Estimates, from a fitted model

# ML-estimated fundamental gap [eV]; ML-estimated melting temperature T_m [kelvin]
FeCrP2O6 2.43, 1355
BaAg2(TiS3)2 0.84, 1267
Gd3Sn2S8Cl 1.86, 1396
EuAg2Se2 1.39, 1301
Sr0.04Ba0.96ZrO3 4.89, 2855
Y5S0.01Mo1.99O12 1.20, 2149
RbSbSe2O7 4.29, 986
Mg2H9C6N12Cl 5.34, 599
Ca2.52Tb1.48Bi3 0.10, 1706
LaMo2I3O15 3.22, 954
Pb0.3Sr0.7O 2.92, 1695
Sc12In3Fe2Ag3S26 1.45, 1588
Ga0.84Sb1.16Se0.15 0.61, 882
monoclinic K2Li2SnS4 (C2/c) 3.09, 1026
Cu2.7Co0.3NO0.396 1.32, 1211
Sr2Ag4TeO6 2.45, 1238
La1.2Y0.8VNiO6 0.86, 1905
CsBaCO3F 6.13, 1262
Mg3Sb1.27Bi0.73 0.29, 1209
CdIn1.88Al0.12Se4 1.80, 1237
Ba2YAl0.02Ga0.98Te5 1.08, 1391
BaCu2Tl2S4 1.19, 1000
FeGa2.22Al0.78 0.32, 1064
Na0.4Rb0.6F (Fm-3m) 10.11, 993